Within ML-r2SCAN meta-GGA, the (100) face of Y2TeO6 (P2_12_12_1) (from the bulk band edges) is found to have an ionization potential (IP) of 6.37 eV.
La2NiGaSn (P4/mmm) was studied in ML-r2SCAN meta-GGA, where its predicted electronic band gap equals 0.00 eV.
The (101) face of Ti2Nb2N3 (Pmma) was studied in ML-r2SCAN meta-GGA, where its E_surf equals 2.18 J m⁻².
Within ML-r2SCAN+rVV10 with HSE06 band edges, Cmcm Pd3Te2(010) on I-42m Cu2CdSnS4(001) (remark: this method failed a lab check) is found to have an electron barrier height of 0.23 eV.
Within ML-r2SCAN+U, SrMn(SO4)2 (R-3) (T = 300 K) is found to have a lattice thermal conductivity without isotope scattering of 1.63 W/mK.
CaMn8Ni3F24 (C2/c) was studied in ML-r2SCAN+U, where its formation enthalpy equals -2.90 eV atom⁻¹.
Within ML-r2SCAN+rVV10, the (131) face of Hf3C2Te (C2/m) is found to have an E_surf of 1.43 J m⁻².
Within ML-HSE06+D3, Sn2MoS4 (R-3m) is found to have a predicted electronic band gap of 0.00 eV.
Within ML-r2SCAN+rVV10, Fr2SI4Cl2 (I4/mmm) is found to have a m_h* of 1.06 m0.
Bismuth dissolved at low concentration in Ca (P6_3/mmc) was studied in ML-r2SCAN meta-GGA, where its solution energy E_sol (elemental solute reference) equals -2.01 eV.
Within ML-r2SCAN+rVV10, Al (111)/WC-terminated W2C (110) (ζ-Fe2N type) (remark: this method failed a lab check) is found to have a reversible work per unit area to separate the interface into two free surfaces of 3.53 J m⁻².
Within ML-HSE06+SOC, InP/Zn0.8125Mg0.1875S0.25Te0.75 on GaSb(001) (remark: this method failed a lab check) is found to have a conduction-band offset (Zn0.8125Mg0.1875S0.25Te0.75 minus InP) of 0.76 eV.
Within ML-r2SCAN meta-GGA, Zr6AlSn (P-6m2) is found to have a predicted electronic band gap of 0.00 eV.
The (20-23) face of MoCoP2 (P6_3/mmc) was studied in ML-r2SCAN meta-GGA, where its E_surf equals 1.92 J m⁻².
Within ML-r2SCAN meta-GGA, the Sr–Pt antisite pair in SrPt6P2 (Pa-3) (charge: 0) is found to have a formation energy of a close antisite pair of 3.86 eV.
P-421m BaSe3(101) on Fm-3m SrSe(100) was studied in ML-r2SCAN+rVV10 with HSE06 band edges, where its valence-band offset (BaSe3 minus SrSe) equals -0.02 eV.
Sc3InCoSi2Ru5 (Pm-3m) was studied in ML-r2SCAN meta-GGA, where its formation enthalpy equals -0.64 eV atom⁻¹.
Cu3Mg2S5 (C2) was studied in ML-HSE06 hybrid DFT, where its predicted electronic band gap equals 0.00 eV.
Within ML-r2SCAN with hybrid band edges, a film of amorphous Sc0.7In0.3O0.91N0.39 on ML MoS2 (remark: a learned potential made the glass; this method failed a lab check) is found to have a conduction-band offset (Sc0.7In0.3O0.91N0.39 minus MoS2) of 1.46 eV.
Within ML-r2SCAN meta-GGA, a dilute O solute in Pd (Fm-3m) is found to have a solution energy E_sol (elemental solute reference) of 0.49 eV.
The (21-30) surface of CaScSn2SbPt12 (P-62m) was studied in an ML model of the study of adsorption in HSE06 (starting from r2SCAN's structures), where its H adsorption energy (HSE06) equals -0.92 eV.
Within ML-r2SCAN with HSE06 band edges, the VPt/AlN (0001) interface (remark: this method failed a lab check) is found to have an electron barrier height of 3.23 eV.
Within ML-DD-r2SCANH with spin-orbit coupling, NaMo(PO4)F (C2/c) is found to have a predicted electronic band gap of 5.03 eV.
Within ML-r2SCAN meta-GGA, a-Te-Ge-Se-As (30 at.% Ge, 30 at.% Se and 7 at.% As, balance Te) (remark: a learned potential made the glass) is found to have a DC dielectric constant of 16.2.
Within ML-r2SCAN+rVV10 with HSE06 band edges, P63/mmc Tc(10-10) on Ama2 Sr2SnS4(100), fit 2 (remark: this method failed a lab check) is found to have an electron barrier height of 0.99 eV.
amorphous indium tungsten zirconium gallium oxide (W/(In+W+Zr+Ga) = 0.26, Zr/(In+W+Zr+Ga) = 0.08, Ga/(In+W+Zr+Ga) = 0.07) was studied in ML-r2SCAN meta-GGA (remark: a learned potential made the glass), where its DC dielectric constant equals 15.8.
the InGaAs (18.75% In)/Al0.5625Ga0.4375As0.0625P0.9375 heterojunction, pseudomorphic on GaP(001) was studied in ML-HSE06+SOC (remark: this method failed a lab check), where its conduction-band offset (Al0.5625Ga0.4375As0.0625P0.9375 minus In0.1875Ga0.8125As) equals -0.04 eV.
Within ML-r2SCAN meta-GGA, the (021) face of La2V3Ge4 (Pnma) is found to have a work function of 3.36 eV.
HfZrAg3 (P1) was studied in ML-r2SCAN meta-GGA, where its bulk elastic modulus equals 120 GPa.
The (310) surface of Li16PdAu (I4/mmm) was studied in ML-r2SCAN meta-GGA, where its r²SCAN adsorption energy of H equals -0.75 eV.
LaLuO3/LaAl0.25Sc0.75O3 on NdScO3(001) was studied in an ML model of a dielectric-dependent hybrid+SOC (remark: this method failed a lab check), where its conduction-band offset (LaAl0.25Sc0.75O3 minus LaLuO3) equals -0.72 eV.
Within an ML model of a dielectric-dependent hybrid+SOC, LaAl0.25Sc0.75O3/PbSnO3 on SrTiO3(001) (remark: this method failed a lab check) is found to have a conduction-band offset (PbSnO3 minus LaAl0.25Sc0.75O3) of -2.66 eV.